Rough figures, taken from calculations and perturbed at random.

Within approximate r2SCAN (VASP, relaxed, spin orbit: False), the segregation energy relative to the bulk for the tin impurity occupying silicon site 1 in plane 3, surrounded by 4 Si, at an amorphous Hf0.50Si0.50 contact on silicon (sample 4) comes to 0.50 eV.
Q: What is the approximate HSE06 energy to move the dopant from the germanium interior to the GaAs interior for Na in an interfacial interstitial site of the GaAs/Ge(110) heterostructure (areal density 1.46 × 10¹⁴ cm⁻²)? A: -0.04 eV.
The approximate HSE06 functional places the binding energy Eb for n-type limit, EF = Ec (isolated defects minus complex) for a C–Bi defect pair (C_i–Bi_Si) in elemental silicon (Si) (remark: the host may rearrange around Bi_Si–C_i(-1)) at about 0.94 eV.
Approximate HSE06 partition energy E_part (in AlN − in GaN) for C in place of N at the interface of AlN on GaN(0001) (2.85×10¹⁴ per cm²): 0.84 eV.
The predicted interfacial segregation energy relative to bulk GaN for S in place of N at the interface of In0.25Ga0.75N on GaN(0001) (2.85×10¹⁴ per cm²), using approximate HSE06, is -0.57 eV.
For an O–N defect pair (O_As–N_As) in gallium monoarsenide (GaAs), the binding energy Eb for neutral pair from neutral constituents (isolated defects minus complex) expected from approximate HSE06 is about 0.48 eV.
Question: For In on Ga's site next to Zn on Ga's site in β-Ga2O3 (C2/m), what is the (0/-) charge transition level above the VBM in approximate r2SCAN? Answer: about 0.10 eV.
In the approximate r2SCAN+rVV10 description of MgAu (100) [Pm-3m]/antimony telluride (0001) [R-3m] (remark: this method failed a lab check: work of separation), the work of separation W_sep is about 1.53 J m⁻².
The entry for Cl on O's site next to interstitial F in monoclinic ZrO2 (P21/c) (remark: the host may rearrange around F_i(0); F_i can rearrange into a lower defect) records the approximate HSE06 binding energy Eb for neutral pair from neutral constituents (isolated defects minus complex) as 4.28 eV.
Property: (2+/0) charge transition level below the CBM; system: a vacancy–O defect pair (V_N–O_N) in cubic boron nitride (remark: O_N–v_N can rearrange into a lower defect); approximate HSE06 value: 2.18 eV.
In approximate HSE06, the E_mig along [1 0 1] associated with Mn_i migration in monoclinic hafnium(IV) oxide (P2_1/c, q=+2, unpaired electrons: 3) (remark: If the spin changes on the way, to 5 unpaired electrons, the barrier in r2SCAN could be as low as 2.97 eV; If the spin changes on the way, to 5 unpaired electrons, the barrier in HSE06 could be as low as 2.69 eV) is 3.90 eV.
As for a-Hf0.8Si0.2O1.71N0.19 in contact with gallium nitride (remark: a learned potential made the glass; this method failed a lab check: barrier for electrons), the conduction-edge offset (Hf0.8Si0.2O1.71N0.19 relative to GaN) with approximate r2SCAN with hybrid band edges comes out at about 2.00 eV.
